Q: What does ML-r²SCAN with HSE06 band edges give for the point defect Cl_{O} in Rb2O (P1, #1) (in the growth environment that most promotes this defect) (remark: further charges may be stable)?
A: The formation energy with Fermi level in mid gap is 1.00 eV.